NH₄BeVO₄ (Pna2₁) | ML-r²SCAN | longitudinal g_max 125 mV m/N
PbTeO3 (Pna21) | ML-r²SCAN+rVV10 and r²SCAN | longitudinal g_max 111 mV m/N
Pr3ScO6 (Cmc21) | ML-r²SCAN and HSE06 | longitudinal g_max 23 mV m/N
GaCd₂AgS₄ (I4̄2m) | ML-r²SCAN | longitudinal g_max 78 mV m/N
ordered Zn₀.₅Mg₀.₅Br₂ (Cmc2₁) | ML-r²SCAN | longitudinal g_max 80 mV m/N
AgNbOI4 (C2) | ML-r²SCAN+rVV10 and r²SCAN | longitudinal g_max 216 mV m/N
CaB₂N₆ (Fmm2) | ML-r²SCAN | longitudinal g_max 103 mV m/N
Sr2MoO5 (C2) | ML-r²SCAN | longitudinal g_max 129 mV m/N